Surrogate-model predictions

Within ML-predicted HSE06, mobile interstitial Ge [+2] in BAs in F-43m (zinc-blende) is found to have a migration barrier of 1.99 eV.

Within ML-predicted HSE06, interstitial Lu atoms in charge state +1 in SiC (4H) is found to have a migration enthalpy of 2.16 eV.

Within ML-estimated r2SCAN, migration of interstitial Br in Cu2O in Pn-3m (cuprite, charge +1) is found to have a hopping barrier for long-range diffusion of 0.42 eV.

Within ML-estimated r2SCAN, vanadium diffusing interstitially in ZrO2 in P4_2/nmc, no. 137 (tetragonal, charge state +5) is found to have a migration barrier of 2.57 eV.

Within ML-r2SCAN, K_i in the +1 charge state in BN in F-43m (zinc-blende) is found to have a kinetic barrier to long-range diffusion of 1.6 eV.

Within estimated r2SCAN, migration of interstitial P in Al2O3 in C2/m (θ-phase, charge +1) is found to have a kinetic barrier to long-range diffusion of 0.57 eV.

Within ML-HSE06, the As_O–V_O complex, q = +1 in Ga2O3 in C2/m (β-phase) is found to have an activation energy for migration of 2.71 eV.

Within surrogate HSE06, the interstitial O atom carrying total charge 0 in C (diamond-cubic) is found to have a migration barrier of 3.73 eV.